formula  symmetry  case  theory  remark  result
Zr  P6/mmm  dilute Ir solute  ML-r2SCAN  -  heat of solution from its element -0.8 eV
In0.875Al0.125As0.0625P0.9375/In0.75Al0.25As on GaAs0.0625Sb0.9375(001)  -  -  ML-HSE06 with spin–orbit coupling  this method failed a lab check  electron barrier from the first layer into the second -0.3 eV
vanadyl phosphate  P4/n, #85  lithium at an interstitial site (Li_i)  ML-HSE06  further charges may be stable  transition level above valence band (+1/0) 2.1 eV
Hf(0001)/WC-terminated W2C(110) stack  -  -  ML-r2SCAN+rVV10  this method failed a lab check  work of separation 5.1 J/m²
cuprite copper(I) oxide  -  nitrogen replacing oxygen (N_O)  ML-HSE06  further charges may be stable  transition level above valence band (0/-1) 0.5 eV
Ca3Y10MgPt4Rh3  Pm  -  ML-r2SCAN  -  bulk modulus 63 GPa
cubic LiBr(100)/tetragonal CdZnTe2(100) [zincblende (110)] stack  -  -  ML-r2SCAN+rVV10 with HSE06 band edges  -  valence offset (film less substrate) -1.9 eV
chromium antimony triselenide  Pnma, #62  diffusion of interstitial chromium, ion charge: 3, path: the easiest  ML-HSE06 on a learned potential's paths  -  migration barrier 1.0 eV